Output of a DFT surrogate (not first-principles results):

Calculations on NiCu3S4 in No. 121 with ML-DFT-r2SCAN yield an elastic shear modulus of 20.0 GPa. Calculations on the InS(010)/Si(111) interface with ML-r²SCAN+rVV10 with HSE06 band edges yield a VBO (InS relative to Si) of -0.53 eV. Calculations on the (111) surface of SbTe in Fm-3m with ML-DFT-r2SCAN yield a surface energy γ of 0.18 J m⁻². With ML-DFT-r2SCAN, we obtain for Os2Si(10-11) in No. 164 an electron work function of 5.06 eV.